| Compound | Space group | Method | Elastic anisotropy index Aᵁ |
|---|---|---|---|
| LaNiCu2 | P-1 | ML-DFT (r2SCAN) | 1.08 |
| AlRaPF10 | No. 11 | ML-DFT (r2SCAN) | 1.69 |
| Rh2TaZr3 | No. 123 | ML-DFT (r2SCAN) | 0.71 |
| Cs3SmAs2S8 | C2/c | ML-r²SCAN+rVV10 | 0.82 |
| FeHoAs2 | No. 129 | ML-DFT (r2SCAN) | 0.32 |
| Pt3Sc | No. 71 | ML-DFT (r2SCAN) | 0.46 |
| Pt2GaTi3 | No. 65 | ML-DFT (r2SCAN) | 0.75 |
| Sn4GaMg | No. 14 | ML-DFT (r2SCAN) | 1.67 |
| ZnInAu6 | Pmm2 | ML-DFT (r2SCAN) | 0.83 |
| Er2SbO2 | No. 187 | ML-DFT (r2SCAN) | 0.73 |
| Cu3MnS4O16 | No. 6 | ML-r²SCAN+U | 0.85 |
| Hf2CN | No. 166 | ML-DFT (r2SCAN) | 0.041 |
| Rh9Zn15VCa28 | No. 166 | ML-DFT (r2SCAN) | 0.241 |
| Ga4HgAs4S | No. 160 | ML-DFT (r2SCAN) | 0.58 |
| LuScNi4Ge2SbTe3 | Pm | ML-DFT (r2SCAN) | 0.33 |
| YNbSe | C2/m | ML-r²SCAN+rVV10 | 0.81 |